# Estimates from a network trained on simulations for known or invented materials (not calculations)

At the ML-r²SCAN+rVV10 level, the (0 0 1) surface of PdH2WO6 in P1, no. 1 shows a surface energy per unit area of 0.5 J/m^2.
At the ML-r²SCAN+rVV10 level, the (1 1 2) surface of Rb4NbO4 in I-4, no. 82 shows a surface energy per unit area of 0.2 J/m^2.
According to ML-r2SCAN, the (1 1 0) surface of SrNiSnGe2 in I4mm, no. 107 has a surface energy per unit area of 0.8 J/m^2.
According to ML-r²SCAN+rVV10, the (0 0 1) surface of TaCrP in Pnma, no. 62 has a surface energy per unit area of 2.8 J/m^2.
At the ML-r2SCAN level, the (0 0 1) surface of Zr8ZnIn7H2C14 in P2/c, no. 13 shows a surface energy per unit area of 0.3 J/m^2.
At the ML-PBEsol level, the (0 0 1) surface of O2CuN in Cmcm, no. 63 shows a surface energy per unit area of 0.2 J/m^2.
According to ML-r2SCAN, the (11-20) surface of CdSn2GeTe4 in R3m, no. 160 has a surface energy per unit area of 0.3 J/m^2.
According to ML-r2SCAN, the (1 0 7) surface of Ti5RhGa2 in I4/mmm, no. 139 has a surface energy per unit area of 1.9 J/m^2.
At the ML-r2SCAN level, the (1 1 -1) surface of Y5Fe2 in C2/c, no. 15 shows a surface energy per unit area of 1.1 J/m^2.
According to ML-r²SCAN+rVV10, the (2 0 -1) surface of K2SbSe4 in C2/m, no. 12 has a surface energy per unit area of 0.3 J/m^2.
At the ML-r²SCAN+rVV10 level, the (01-13) surface of Ba3TeSe2 in P-3m1, no. 164 shows a surface energy per unit area of 0.5 J/m^2.
At the ML-r2SCAN level, the (1 1 2) surface of La2Mn6Al4W3N14 in I4/mmm, no. 139 shows a surface energy per unit area of 1.6 J/m^2.
At the ML-r2SCAN level, the (10-12) surface of La3LuN in P63/mmc, no. 194 shows a surface energy per unit area of 0.8 J/m^2.
According to ML-r²SCAN+U, the (0 0 1) surface of rubidium niobate in P42/m, no. 84 has a surface energy per unit area of 0.4 J/m^2.
According to ML-r2SCAN, the (0 1 0) surface of Al(SO4)(OH) in C2/c, no. 15 has a surface energy per unit area of 0.6 J/m^2.
At the ML-r2SCAN level, the (-1 1 1) surface of Cr4Co14Cu9Ni2Ge3 in P1, no. 1 shows a surface energy per unit area of 1.9 J/m^2.
According to ML-r2SCAN, the (102) surface of LaLuFe in Pnma has a surface energy per unit area of 0.9 J/m^2.
According to ML-r²SCAN+rVV10, the (1 1 0) surface of Sc3AsSe3 in Pm-3m, no. 221 has a surface energy per unit area of 0.9 J/m^2.
According to ML-r2SCAN, the (2 0 -1) surface of La3RhPd in P21/c, no. 14 has a surface energy per unit area of 0.8 J/m^2.
At the ML-r2SCAN level, the (1 1 0) surface of Ba(AlF4)F in P21/m, no. 11 shows a surface energy per unit area of 0.5 J/m^2.
According to ML-PBEsol, the (0 1 0) surface of HgNbSe3 in P1, no. 1 has a surface energy per unit area of 0.2 J/m^2.
According to ML-r2SCAN, the (2 0 -1) surface of Ca6Ga2O in C2/m, no. 12 has a surface energy per unit area of 0.7 J/m^2.
At the ML-r2SCAN level, the (010) surface of ZnCeN2 in Pna21 shows a surface energy per unit area of 1.1 J/m^2.
According to ML-r2SCAN, the (0001) surface of Cs2KAgF6 in P-6m2, no. 187 has a surface energy per unit area of 0.3 J/m^2.